- BaZnO₂(101̄0) [P3₁21] grown on CuGaSe₂(101) [I4̄2d]: ML-r²SCAN+rVV10 with HSE06 band edges valence offset (film less substrate) -1.75 eV
- HfS₃(001) [P2₁/m] grown on La₂Zr₂O₇(110) [Fd3̄m]: ML-r²SCAN+rVV10 with HSE06 band edges valence offset (film less substrate) -0.12 eV
- Fm-3m KCl(100) on R-3m NaInSe2(01-12), fit 2: ML-r²SCAN+rVV10 with HSE06 band edges valence offset (film less substrate) -0.95 eV
- CuGaSe₂(110) [I4̄2d] grown on NaHoS₂(0001) [R3̄m], fit 2: ML-r²SCAN+rVV10 with HSE06 band edges (remark: 4f levels left out) valence offset (film less substrate) -0.96 eV
- ZnAl₂Te₄(100) [I4̄] grown on Ag₂ZnSnS₄(001) [I4̄2m]: ML-r²SCAN+rVV10 with HSE06 band edges valence offset (film less substrate) -1.17 eV
- HfZrO₄(001) [P1̄] [baddeleyite (001)] grown on BaTe₃(001) [P4̄2₁m]: ML-r²SCAN+rVV10 with HSE06 band edges valence offset (film less substrate) -2.29 eV
- ZnSiAs₂(110) [I4̄2d] grown on CuInSe₂(101) [I4̄2d], fit 2: ML-r²SCAN+rVV10 with HSE06 band edges valence offset (film less substrate) 0.19 eV
- Pnma Ca2Ge(011) on Pca21 Bi2MoO6(100): ML-r²SCAN+rVV10 with HSE06 band edges valence offset (film less substrate) 2.96 eV
- Cu₂CdSiTe₄(110) [I4̄2m] grown on SiO₂(101̄0) [P3₂21]: ML-r²SCAN+rVV10 with HSE06 band edges valence offset (film less substrate) 4.24 eV
- Ba₂ZrO₄(001) [I4/mmm] grown on ScTaO₄(110) [P2/c], fit 2: ML-r²SCAN+rVV10 with HSE06 band edges valence offset (film less substrate) 0.88 eV
- RbDyS₂(112̄0) [R3̄m] grown on SnO₂(101) [P4₂/mnm]: ML-r²SCAN+rVV10 with HSE06 band edges (remark: 4f levels left out) valence offset (film less substrate) 1.82 eV
- BeS(110) [F4̄3m] grown on Bi₂O₂Se(112) [I4/mmm]: ML-r²SCAN+rVV10 with HSE06 band edges valence offset (film less substrate) -0.67 eV
- P21/m V2O5(001) on Fm-3m Cs2ZrCl6(111), fit 2: ML-r²SCAN+rVV10 with HSE06 band edges valence offset (film less substrate) -1.85 eV
- MoSe₂(0001) [P6₃/mmc] grown on BaSb₂O₆(112̄0) [P3̄1m]: ML-r²SCAN+rVV10 with HSE06 band edges valence offset (film less substrate) 3.06 eV
- Pna21 MgGeN2(010) on P42/nmc HfO2(100): ML-r²SCAN+rVV10 with HSE06 band edges valence offset (film less substrate) 1.61 eV
- Bi₂SiO₅(100) [Cmc2₁] grown on TeO₃(011̄2) [R3̄c]: ML-r²SCAN+rVV10 with HSE06 band edges valence offset (film less substrate) 1.30 eV
- Ag₂ZnSnS₄(001) [I4̄2m] grown on LaScO₃(100) [Pnma]: ML-r²SCAN+rVV10 with HSE06 band edges valence offset (film less substrate) 1.90 eV
- SrTiO₃(100) [Pm3̄m] grown on LiZnP(110) [F4̄3m], fit 2: ML-r²SCAN+rVV10 with HSE06 band edges valence offset (film less substrate) -2.88 eV
- I41/a BaWO4(001) on Fm-3m BaS(100): ML-r²SCAN+rVV10 with HSE06 band edges valence offset (film less substrate) -2.62 eV
- BiOCl(001) [P4/nmm] grown on Cu₂O(111) [Pn3̄m]: ML-r²SCAN+rVV10 with HSE06 band edges valence offset (film less substrate) -2.93 eV
- Pna21 MgGeN2(100) on Pnma Sr2Si(001): ML-r²SCAN+rVV10 with HSE06 band edges valence offset (film less substrate) -2.22 eV
- Pnma CaZrO3(010) on Pnma SrHfO3(101), fit 2: ML-r²SCAN+rVV10 with HSE06 band edges valence offset (film less substrate) 0.00 eV
- P21/m HfS3(001) on R-3m Ca2Pt3O8(0001): ML-r²SCAN+rVV10 with HSE06 band edges valence offset (film less substrate) -0.71 eV
- SnO₂(101) [P4₂/mnm] grown on HfSe₂(0001) [P3̄m1]: ML-r²SCAN+rVV10 with HSE06 band edges valence offset (film less substrate) -2.22 eV
- Li₃Sb(111) [Fm3̄m] grown on Sr₂Ta₂O₇(010) [Cmcm], fit 2: ML-r²SCAN+rVV10 with HSE06 band edges valence offset (film less substrate) 4.26 eV
- 4H SiC(0001)B grown on CaPtF₆(011̄2) [R3̄]: ML-r²SCAN+rVV10 with HSE06 band edges valence offset (film less substrate) 1.96 eV
- CaS(100) [Fm3̄m] grown on CaSO₄(001) [Cmcm]: ML-r²SCAN+rVV10 with HSE06 band edges valence offset (film less substrate) 3.11 eV
- Sr₂Ta₂O₇(010) [Cmcm] grown on SnSe(010) [Cmcm]: ML-r²SCAN+rVV10 with HSE06 band edges valence offset (film less substrate) -3.26 eV
- Mg₂SiO₄(100) [Pnma] grown on Cu₂O(110) [Pn3̄m]: ML-r²SCAN+rVV10 with HSE06 band edges valence offset (film less substrate) -2.77 eV
- Sr₃P₂O₈(0001) [R3̄m] grown on InBr(010) [Cmcm]: ML-r²SCAN+rVV10 with HSE06 band edges valence offset (film less substrate) -2.10 eV
- BaF₂(111) [Fm3̄m] grown on YI₃(0001) [R3̄]: ML-r²SCAN+rVV10 with HSE06 band edges valence offset (film less substrate) -2.23 eV
- P-4m2 InGaSb2(001) [zincblende (100)] on P63/mmc MoSe2(0001): ML-r²SCAN+rVV10 with HSE06 band edges valence offset (film less substrate) 1.09 eV